Values estimated by a neural network for real and hypothetical materials (not first-principles results)

crystal & symmetry & case & functional & remark & result \\
\hline
Y$_{2}$Rh$_{2}$Zn (001) surface & Immm, no. 71 & - & ML-RPBE & - & chlorine adsorption energy calculated with the RPBE functional -2.60 eV \\
BaCaTaN3 & Cmcm & Tb on Ca's site & ML-HSE06 & further charges may be stable; 4f levels left out & ε(+1/0) − E$_{v}$ 2.42 eV \\